Estimated by a model fitted to DFT

{"compound": "diamond-cubic Ge", "space_group": "Fd-3m", "system": "Al on Ge's site next to Cd on Ge's site", "method": "estimated HSE06 hybrid DFT", "association energy for n-type limit, EF = Ec (positive means attraction) [eV]": -0.91}
{"compound": "hexagonal gallium nitride", "system": "complex of a tantalum atom occupying a gallium lattice site and carbon at an interstitial site", "method": "ML-estimated HSE06 hybrid DFT", "remark": "shallow levels aren't counted", "trap level Et − Ev (+/0) [eV]": 2.43}
{"compound": "wurtzite zinc oxide", "system": "complex of a silicon atom occupying a zinc lattice site and vanadium at an interstitial site", "method": "ML-estimated HSE06 hybrid DFT", "association energy for p-type limit, EF = Ev (positive means attraction) [eV]": -2.26}
{"compound": "scandium oxide (Sc2O3)", "space_group": "Ia-3", "system": "Se_i diffusion, bixbyite, 6+ charge state", "method": "surrogate r2SCAN meta-GGA", "migration barrier [eV]": 2.63}
{"compound": "monoclinic hafnium oxide", "space_group": "P2_1/c", "system": "complex of a boron atom occupying a hafnium lattice site and a nickel atom occupying a hafnium lattice site", "method": "ML-predicted HSE06 hybrid DFT", "association energy for B_Hf′′ + Ni_Hf′′′ ⇌ (B_Hf–Ni_Hf)′′′′′ (positive means attraction) [eV]": -0.26}
{"compound": "3C-silicon carbide", "space_group": "F-43m", "system": "complex of a tellurium atom occupying a carbon lattice site and a tellurium atom occupying a carbon lattice site", "method": "surrogate HSE06 hybrid DFT", "association energy for Te_C^{••} + Te_C^{••} + e⁻ ⇌ (Te_C–Te_C)^{•••} (positive means attraction) [eV]": -1.42}
{"compound": "carbon (C)", "space_group": "Fd-3m", "system": "complex of a substitutional beryllium impurity and a substitutional iron impurity", "method": "surrogate HSE06 hybrid DFT", "remark": "shallow levels aren't counted", "trap level Et − Ev (0/-) [eV]": 3.04}
{"compound": "alpha-quartz silica", "system": "complex of fluorine at an interstitial site and potassium at an interstitial site", "method": "estimated HSE06 hybrid DFT", "association energy for F_i′ + K_i^{•} ⇌ (F_i–K_i)^{×} (positive means attraction) [eV]": 1.52}
{"compound": "beta-silicon nitride", "space_group": "P6_3/m", "system": "complex of a carbon atom occupying a nitrogen lattice site and an yttrium atom occupying a silicon lattice site", "method": "estimated HSE06 hybrid DFT", "association energy for C_N^{•} + Y_Si^{•} ⇌ (C_N–Y_Si)^{••} (positive means attraction) [eV]": 1.18}
{"compound": "zinc-blende AlAs", "space_group": "F-43m", "system": "F on As's site next to O on As's site", "method": "ML-estimated HSE06 hybrid DFT", "remark": "shallow levels aren't counted", "trap depth Ec − Et (0/-) [eV]": 0.62}
{"compound": "silicon (Si)", "space_group": "Fd-3m", "system": "Re_i diffusion, diamond-cubic, neutral charge state", "method": "estimated r2SCAN meta-GGA", "migration barrier [eV]": 1.6}
{"compound": "rhombohedral lanthanum aluminate", "system": "complex of an iron atom occupying an aluminum lattice site and a manganese atom occupying an aluminum lattice site", "method": "estimated HSE06 hybrid DFT", "association energy for Fe_Al^{×} + Mn_Al^{×} ⇌ (Fe_Al–Mn_Al)^{×} (positive means attraction) [eV]": 0.22}